| formula | symmetry | case | method | remark | result |
|---|---|---|---|---|---|
| monolayer MoSSe (Se side down) in contact with MoSi₂(110) | - | - | ML-r2SCAN+rVV10 | - | unrelaxed work of separation 0.77 J/m² |
| Ag₂BaSiSe₄ | I222, No. 23 | - | ML-r2SCAN+rVV10 | - | electron effective mass 0.254 m_e |
| Sr₂₁Al₇Ge₃W₇N₃₉ | P2₁, No. 4 | - | ML-r2SCAN | - | formation energy -1.17 eV/atom |
| Sr₂MgMoO₆ (strontium magnesium molybdenum oxide) | I4/m, No. 87 | Pd substitutional on O | ML-r2SCAN with HSE06 band edges | further charges may be stable | transition level above valence band (+1/0) 2.68 eV |